Estimated by a model fitted to DFT

| compound | space group | case | theory | binding energy ((Mg<sub>Si</sub>–Ni<sub>i</sub>)<sup>2-</sup> from Mg<sub>Si</sub><sup>2-</sup> + Ni<sub>i</sub><sup>0</sup>, positive = bound) [eV] |
|---|---|---|---|---|
| 4H-carborundum | #186 | Mg<sub>Si</sub>–Ni<sub>i</sub> center | estimated hybrid DFT (HSE06) | 0.6 |